Q: What does ML-r2SCAN+rVV10 give for C14H14O4 (No. 4)?
A: The formation enthalpy is -0.2 eV atom⁻¹.

Q: What does ML-r²SCAN give for Pt6MoSi (No. 225)?
A: The formation enthalpy is -0.2 eV atom⁻¹.

Task: estimate the ML-r²SCAN result for Th3ZrUNi7 (Pmm2).
Answer: formation enthalpy -0.4 eV atom⁻¹

Task: estimate the ML-r2SCAN+rVV10 result for TiOTe (Pmmn).
Answer: formation enthalpy -2.0 eV atom⁻¹

Q: What does ML-r²SCAN give for AlCo3Zn2S8 (No. 215)?
A: The formation enthalpy is -0.8 eV atom⁻¹.

Task: estimate the ML-r2SCAN+U+rVV10 result for Cr3SBr4C3 (No. 156).
Answer: formation enthalpy -0.4 eV atom⁻¹

Task: estimate the ML-r2SCAN+rVV10 result for Ba4SbAsBr2 (No. 10).
Answer: formation enthalpy -1.9 eV atom⁻¹

Task: estimate the ML-r2SCANh result for Sr2AgTeClO (Pmmm).
Answer: formation enthalpy -2.1 eV atom⁻¹

Q: What does ML-PBEsol give for Ti6Co2Ni (P4mm)?
A: The formation enthalpy is -0.3 eV atom⁻¹.

Q: What does ML-r2SCAN+U give for RuMnLiO4 (No. 152)?
A: The formation enthalpy is -1.7 eV atom⁻¹.

Task: estimate the ML-r²SCAN result for MnCu2SiTe4 (No. 121).
Answer: formation enthalpy -0.2 eV atom⁻¹

Task: estimate the ML-r2SCAN+rVV10 result for Rh2ThAs (No. 63).
Answer: formation enthalpy -1.0 eV atom⁻¹

Task: estimate the ML-r²SCAN result for Zn8PbSi3O16 (No. 3).
Answer: formation enthalpy -2.0 eV atom⁻¹

Q: What does ML-r²SCAN give for Au8Cu4Sc (No. 139)?
A: The formation enthalpy is -0.2 eV atom⁻¹.

Task: estimate the ML-r2SCAN+U result for Mn4Sb2O9 (No. 60).
Answer: formation enthalpy -1.9 eV atom⁻¹

Q: What does ML-r²SCAN give for V4BaO9 (No. 13)?
A: The formation enthalpy is -2.8 eV atom⁻¹.

Q: What does ML-r2SCAN+U give for Fe2MoO4 (No. 4)?
A: The formation enthalpy is -1.7 eV atom⁻¹.

Q: What does ML-r2SCAN+rVV10 give for SnCu7K4Te7Se (No. 20)?
A: The formation enthalpy is -0.5 eV atom⁻¹.

Task: estimate the ML-PBEsol result for CuGa2Si4 (No. 63).
Answer: formation enthalpy 0.0 eV atom⁻¹

Task: estimate the ML-HSE06+D3 result for In9Al3Mg6Y4P20 (No. 216).
Answer: formation enthalpy -0.6 eV atom⁻¹

Task: estimate the ML-r2SCAN+rVV10 result for K5Ti4Te8W6Se12 (No. 6).
Answer: formation enthalpy -0.9 eV atom⁻¹

Q: What does ML-r²SCAN give for ZrKO2 (No. 166)?
A: The formation enthalpy is -2.7 eV atom⁻¹.

Task: estimate the ML-r²SCAN result for Sn2PtO6 (No. 136).
Answer: formation enthalpy -1.4 eV atom⁻¹

Task: estimate the ML-r²SCAN result for Ca63Cs (No. 225).
Answer: formation enthalpy 0.0 eV atom⁻¹

Task: estimate the ML-HSE06+D3 result for K7AsS2 (No. 139).
Answer: formation enthalpy -0.8 eV atom⁻¹

Task: estimate the ML-r2SCAN+rVV10 result for C7H12AgBrAs2O7S (P-1).
Answer: formation enthalpy -0.5 eV atom⁻¹

Q: What does ML-r²SCAN give for Ni12Y3Sc (No. 229)?
A: The formation enthalpy is -0.3 eV atom⁻¹.

Task: estimate the ML-r²SCAN result for W3TiLiSi8N16 (No. 160).
Answer: formation enthalpy -1.2 eV atom⁻¹

Task: estimate the ML-r²SCAN result for InRh4Sb3 (No. 10).
Answer: formation enthalpy -0.5 eV atom⁻¹

Q: What does ML-r2SCAN+rVV10 give for Re4SeBr16O3 (No. 79)?
A: The formation enthalpy is -0.6 eV atom⁻¹.

Q: What does ML-r2SCAN+rVV10 give for Lu2MoO5Cl2 (C2/m)?
A: The formation enthalpy is -2.9 eV atom⁻¹.

Q: What does ML-r²SCAN give for NbHfLaO5 (No. 84)?
A: The formation enthalpy is -3.4 eV atom⁻¹.